Crystal; Space group; Functional; Electronic contribution to the dielectric constant
Th3Mg2Al8P3N17; P21; ML-r2SCAN; 6.1
C10H8Br2N2Zn; C2/c; ML-HSE06; 3.1
Rb4Ag2H12RuRh; P-3m1; ML-HSE06+D3; 3.4
InBSe3; P21/c; ML-r2SCAN; 7.1